Note: every value here is a machine-learned estimate of the named method's result; none was calculated or measured. Some random noise has been added.

The predicted dopant segregation energy (best interface site relative to the semiconductor interior, negative if the interface is preferred) for interstitial fluorine sitting between the Li film and the SiGe(001) surface (remark: an idealized interface), using ML-DFT-r2SCAN, is -0.25 eV.
As for an interstitial sodium atom at the interface of PdGe (MnP type) on Ge(111) (remark: an idealized interface), the interface segregation energy (referenced to the dopant inside the semiconductor, negative if the best interface site attracts it) with ML-DFT-r2SCAN comes out at -1.7 eV.
If you need the interface segregation energy (lowest-energy interface site minus semiconductor bulk site) for an interface between Y3Ge5 and Si(111) containing the magnesium-on-Si substitution (remark: an idealized interface), ML-DFT-r2SCAN gives about -1.98 eV.
We consider one molybdenum atom in an interstitial position at the junction of Zr0.7La0.3O1.85 and Si(001) (remark: an idealized interface; a learned potential made the glass), for which the ML-DFT-r2SCAN interfacial dopant segregation energy is 0.2 eV.
System: an interstitial palladium atom sitting between the SrGe (relaxed from COD 2311053) film and the Si(110) surface (remark: an idealized interface); functional: ML-DFT-r2SCAN; segregation energy (final minus initial energy as the dopant leaves the semiconductor interior for the best interface site): -1.8 eV.
ML-DFT-r2SCAN interfacial segregation energy (energy at the preferred interface site, taking the semiconductor interior as zero) for sulfur on the Si sublattice at the boundary between Si(111) and a film of Re (remark: an idealized interface): about -1.5 eV.
The ML-DFT-r2SCAN number for the segregation energy per dopant atom of one gold atom in an interstitial position placed at the K (bcc)-on-Si(111) interface (remark: an idealized interface) is about -3.5 eV.
Here the segregation energy per dopant atom for substitutional antimony at the interface of Ge(001) with an overlayer of CoSi2 (remark: an idealized interface) is given by ML-DFT-r2SCAN as -0.88 eV.
In ML-DFT-r2SCAN, the segregation energy (energy change on moving the dopant from inside the semiconductor to its most stable interface site) associated with substitutional boron on the Si site at the interface between RhIn and Si(001) (remark: an idealized interface) is about -1.0 eV.
For sulfur substituting for Ge at the buried interface of Sc (hcp)-covered Ge(001) (remark: an idealized interface), the ML-DFT-r2SCAN bulk-to-interface transfer energy (dopant energy at the best interface site minus that in the semiconductor) is about -4.28 eV.
The entry for the LaGe/Si(001) interface with indium at a site normally held by Si (remark: an idealized interface) records the ML-DFT-r2SCAN interface segregation energy (lowest-energy interface site minus semiconductor bulk site) as about -1.4 eV.
The predicted dopant segregation energy (best interface site relative to the semiconductor interior, negative if the interface is preferred) for one tellurium atom in place of a host Si atom in the interfacial region of RhO2/Si(110) (remark: an idealized interface), using ML-DFT-r2SCAN, is -3.4 eV.
For an interface between Ta and Si(110) containing an interstitial nitrogen atom (remark: an idealized interface), the ML-DFT-r2SCAN dopant segregation energy is -2.2 eV.
If ML-DFT-r2SCAN is used for tellurium on the Ge sublattice where Sc3Si5 meets Ge(001) (remark: an idealized interface), the resulting segregation energy (final minus initial energy as the dopant leaves the semiconductor interior for the best interface site) is -2.3 eV.
